formula & space group & method & result \\
\hline
Cs2Ba5B2O4F10 & R-3m & ML-DFT (r2SCAN) & electronic permittivity 2.51 \\
Ba2Nd2Mg2Ti2O11 & P4/mmm & ML-hybrid DFT (HSE06) & electronic permittivity 4.37 \\
SrBa5S6 & C2/m & ML-DFT (r2SCAN) & electronic permittivity 4.43 \\
SrZn2As2 & P-3m1 & ML-DFT (r2SCAN) & electronic permittivity 10.9 \\
Rb2MgBr4 & I4/mmm & ML-r2SCAN+U+rVV10 and HSE06 & electronic permittivity 2.79 \\
MgSb2Se4 & Pnma & ML-DFT (r2SCAN) & electronic permittivity by r2SCAN 10.4 \\
AgCu3F9 & P21 & ML-hybrid DFT (HSE06) & electronic permittivity 4.56 \\
K6Ti3As8Se3O22 & C2/c & ML-r2SCAN and r2SCAN+rVV10 & electronic permittivity 3.60 \\
Rb3W2Cl9 & P63/mmc & ML-hybrid DFT (HSE06) & electronic permittivity 3.06 \\
Fe2GeO4 & I41/a & ML-r2SCAN+U and PBEsol+U & electronic permittivity 4.72 \\
CdGa2Te2Se2 & Cmmm & ML-hybrid DFT (HSE06) & electronic permittivity 7.37 \\
Y3O3(BO3) & Cmc21 & ML-DFT (r2SCAN) & electronic permittivity by r2SCAN 3.61 \\
CsReO4 & I41/a & ML-HSE06, on the structure from r2SCAN & electronic permittivity in HSE06 2.46 \\
K2MgAl4Se6S2 & C2 & ML-hybrid DFT (HSE06) & electronic permittivity 4.19 \\
Ba2Nd4Cu2RuO13 & I4/mcm & ML-HSE06, on the structure from r2SCAN & electronic permittivity in HSE06 5.49 \\
LiMg2Cd2RhF12 & P-6 & ML-r2SCAN and HSE06 & electronic permittivity 2.37 \\
RbNb2PSe10 & Pc & ML-HSEsol & electronic permittivity 6.32 \\
Ba3YCr2O9 & P63/mmc & ML-r2SCAN and HSE06 & electronic permittivity 4.99 \\
NbVO5 & Cc & ML-DFT (r2SCAN) & electronic permittivity by r2SCAN 4.93 \\
Ag2Sc2SeS3 & C2 & ML-DFT (r2SCAN) & electronic permittivity by r2SCAN 7.25 \\
NiNb2O6 & P21/c & ML-HSE06, on the structure from r2SCAN & electronic permittivity 5.21 \\
Al8SiGe7Te8 & R-3m & ML-hybrid DFT (HSE06) & electronic permittivity 9.0 \\
Ag3CoCO5 & P-1 & ML-hybrid DFT (HSE06) & electronic permittivity 5.01 \\
Sr2ZrO2S2 & P-1 & ML-hybrid DFT (HSE06) & electronic permittivity 4.45 \\